Machine-learning estimates, not calculations

Task: estimate the ML-predicted r²SCAN+rVV10 result for magnesium stannide (110) [Fm3̄m] with a Co₂FeAl(110) [Fm3̄m] overlayer (remark: this method failed a lab check: work of separation).
Answer: ideal work of separation 2.26 J/m²